# Approximate values from a learned model (not simulated directly)

With ML-r²SCAN+rVV10, we obtain for tetragonal Ca₃Li₂I₈ [I4̄c2] an enthalpy of formation of -1.69 eV per atom.

Calculations on orthorhombic HgLuO₃ [Cmc2₁] with ML-r²SCAN+U yield an enthalpy of formation of -2.06 eV per atom.

Calculations on rhombohedral CrTi₃P₆O₂₄ [R3] with ML-r2SCAN yield an enthalpy of formation of -2.53 eV per atom.

Calculations on tetragonal PdFe₂SrF₁₄ [P4/nmm] with ML-r2SCAN yield an enthalpy of formation of -2.28 eV per atom.

Calculations on Ta2Ti16V3Si2Pd [P3m1] with ML-r2SCAN yield an enthalpy of formation of -0.17 eV per atom.

Calculations on tetragonal SrPbO₂ [I4/mmm] with ML-r2SCAN yield an enthalpy of formation of -2.05 eV per atom.

Calculations on tetragonal IrNi₃Sr₂Ge₄ [P4̄m2] with ML-r2SCAN yield an enthalpy of formation of -0.53 eV per atom.

With ML-r2SCAN, we obtain for tetragonal Ca₅GeP₂ [I4/mcm] an enthalpy of formation of -1.09 eV per atom.